Please note that all values here are machine-learned estimates of the indicated method's results, not actual calculations or measurements. Some random noise has been added.

Going by ML-r²SCAN, the film-substrate work of separation (including relaxation, with the impurity remaining on the surface where it is more stable) for the Re (0001)/ZnO (101̄0) boundary decorated with 1.4e15 atoms/cm² of O (remark: not checked against measurements) should be about 0.3 J/m².
The value we adopt for the ML-r²SCAN+rVV10 relaxed work of separation (cost per unit area of detaching the film, with the impurity on the more favourable face) of a layer of NiAl (110) on a substrate of ε-TaN-type TaN (112̄0) with 0.61 ML of H sandwiched between them (remark: this method has passed no lab check, and failed one on pairs that react) is 0.72 J/m².
When a defect pair of a Sb-for-Se substitution and a Zr-for-W substitution in 2H-tungsten diselenide is treated with ML-HSE06, the association energy (> 0 is attractive) for neutral defects is 0.2 eV.
What does ML-HSE06 give for the binding energy (positive if they attract) (between neutral defects) of the Te_O–Sc_Mg complex in MgO (Fm-3m, No. 225)? -0.16 eV.
The ML-r²SCAN functional places the segregation energy (energy change on moving the dopant from inside the semiconductor to its most stable interface site) for the Ni₂Si/Ge (110) interface with a single B interstitial (remark: an idealized interface) at about -2.9 eV.
